Machine-learning estimates, not calculations

Q: What does surrogate HSE06 give for O_{i}-Ni_{i} in HfO2 [Pca2_1]?
A: The binding energy Eb (positive if bound) for (Ni_{i}–O_{i})[4-] formed from Ni_{i}[2-] + O_{i}[2-] is 0.28 eV.

Task: estimate the surrogate HSE06 result for a vanadium-for-Si substitution complexed with a Be-for-Si substitution in 4H-SiC.
Answer: binding energy Eb (positive if bound) for (Be_{Si}–vanadium_{Si})[3-] formed from Be_{Si}[2-] + vanadium_{Si}[-] -0.84 eV